Q: What does ML-r2SCAN+rVV10 with HSE06 band edges give for a C2221 Y3TaO7(110)/I4/mmm Sr4P2O(101) stack?
A: The hole barrier from the film into the substrate is -3.03 eV.

Q: What does ML-r2SCAN+rVV10 with HSE06 band edges give for an I-42d ZnGeAs2(110)/F-43m NbFeSb(110) stack?
A: The hole barrier from the film into the substrate is 0.11 eV.

Task: estimate the ML-r2SCAN+rVV10 with HSE06 band edges result for a Fm-3m HfO2(110)/P63mc BeO(10-10) stack.
Answer: hole barrier from the film into the substrate 0.76 eV

Task: estimate the ML-r2SCAN+rVV10 with HSE06 band edges result for a R-3m Sb2Te3(0001)/C2/m Ga2O3(100) stack.
Answer: hole barrier from the film into the substrate 3.08 eV